# A fitted model's guesses

## amorphous 37.9B2O3–29SiO2–27.6GeO2–5.5ZnO (mol%)
ML-r²SCAN+rVV10 results
remark: a learned potential made the glass
mass density ρm: 2.4 g cm⁻³

## amorphous 53.1ZrO2–42.7SrO–4.2La2O3 (mol%)
ML-r²SCAN+rVV10 results
remark: a learned potential made the glass
mass density ρm: 5.0 g cm⁻³

## amorphous Co49N41W10
ML-DFT-r2SCAN results
remark: a learned potential made the glass
mass density ρm: 8.3 g cm⁻³

## amorphous Si0.73Ba0.19Zr0.08O1.551N0.172
ML-r²SCAN+rVV10 results
remark: a learned potential made the glass
mass density ρm: 3.3 g cm⁻³

## amorphous Hf46Cu35Si19 oxide
ML-r²SCAN+rVV10 results
remark: a learned potential made the glass
mass density ρm: 7.1 g cm⁻³

## amorphous 57.6BaO–29.4TiO2–13Nb2O5 (mol%)
ML-r²SCAN+rVV10 results
remark: a learned potential made the glass
mass density ρm: 4.8 g cm⁻³

## amorphous P50Se34Te16
ML-r²SCAN+rVV10 results
remark: a learned potential made the glass
mass density ρm: 3.9 g cm⁻³

## amorphous B54Si38Cu8 oxynitride with 17% N
ML-r²SCAN+rVV10 results
remark: a learned potential made the glass
mass density ρm: 2.3 g cm⁻³

## amorphous Si80Co20 oxide
ML-r²SCAN+rVV10 results
remark: a learned potential made the glass
mass density ρm: 2.6 g cm⁻³

## amorphous 41.1Al2O3–37.5Ta2O5–21.4HfO2 (mol%)
ML-r²SCAN+rVV10 results
remark: a learned potential made the glass
mass density ρm: 6.4 g cm⁻³

## amorphous 78.6Ga2O3–21.4HfO2 (mol%)
ML-r²SCAN+rVV10 results
remark: a learned potential made the glass
mass density ρm: 5.9 g cm⁻³

## amorphous Ni67Co23Bi5Zr5
ML-DFT-r2SCAN results
remark: a learned potential made the glass
mass density ρm: 9.3 g cm⁻³

## amorphous Hf77Al23 oxynitride with 10% N
ML-r²SCAN+rVV10 results
remark: a learned potential made the glass
mass density ρm: 8.5 g cm⁻³

## amorphous Mg29Ag4Te67
ML-r²SCAN+rVV10 results
remark: a learned potential made the glass
mass density ρm: 5.1 g cm⁻³

## amorphous Co49Fe33Sn18
ML-DFT-r2SCAN results
remark: a learned potential made the glass
mass density ρm: 8.4 g cm⁻³

## amorphous Se13Sb34S53
ML-r²SCAN+rVV10 results
remark: a learned potential made the glass
mass density ρm: 4.1 g cm⁻³

## amorphous 40SnO2–17.6In2O3–29.4ZnO–12.9WO3 (mol%)
ML-r²SCAN+rVV10 results
remark: a learned potential made the glass
mass density ρm: 6.6 g cm⁻³

## amorphous Ta82Si11Al7
ML-DFT-r2SCAN results
remark: a learned potential made the glass
mass density ρm: 14.5 g cm⁻³

## amorphous Te25Ga10S65
ML-r²SCAN+rVV10 results
remark: a learned potential made the glass
mass density ρm: 3.6 g cm⁻³

## amorphous Si0.81Zr0.19O0.511N0.992
ML-r²SCAN+rVV10 results
remark: a learned potential made the glass
mass density ρm: 3.4 g cm⁻³

## amorphous Sb79Al6Te11Se4
ML-r²SCAN+rVV10 results
remark: a learned potential made the glass
mass density ρm: 5.9 g cm⁻³

## amorphous Co85B11Si4
ML-DFT-r2SCAN results
remark: a learned potential made the glass
mass density ρm: 8.4 g cm⁻³

## amorphous 52.4Bi2O3–38.1B2O3–9.5GeO2 (mol%)
ML-r²SCAN+rVV10 results
remark: a learned potential made the glass
mass density ρm: 6.8 g cm⁻³

## amorphous 78SiO2–10.4Lu2O3–6.1Al2O3–5.5B2O3 (mol%)
ML-r²SCAN+rVV10 results
remark: a learned potential made the glass
mass density ρm: 3.4 g cm⁻³

## amorphous 72.6HfO2–27.4Lu2O3 (mol%)
ML-r²SCAN+rVV10 results
remark: a learned potential made the glass
mass density ρm: 9.4 g cm⁻³

## amorphous 33.1Ta2O5–59.2MgO–7.7La2O3 (mol%)
ML-r²SCAN+rVV10 results
remark: a learned potential made the glass
mass density ρm: 6.5 g cm⁻³

## amorphous Ge5Se73Te22
ML-r²SCAN+rVV10 results
remark: a learned potential made the glass
mass density ρm: 4.6 g cm⁻³

## amorphous Mg57Ca24B19
ML-DFT-r2SCAN results
remark: a learned potential made the glass
mass density ρm: 2.0 g cm⁻³

## amorphous Mg51Cu49 oxide
ML-r²SCAN+rVV10 results
remark: a learned potential made the glass
mass density ρm: 4.2 g cm⁻³

## amorphous Al0.64Si0.3Ca0.06O1.138N0.321
ML-r²SCAN+rVV10 results
remark: a learned potential made the glass
mass density ρm: 3.0 g cm⁻³

## amorphous Ni55W45 oxide
ML-r²SCAN+rVV10 results
remark: a learned potential made the glass
mass density ρm: 5.9 g cm⁻³

## amorphous 61SnO2–22In2O3–17.1WO3 (mol%)
ML-r²SCAN+rVV10 results
remark: a learned potential made the glass
mass density ρm: 6.8 g cm⁻³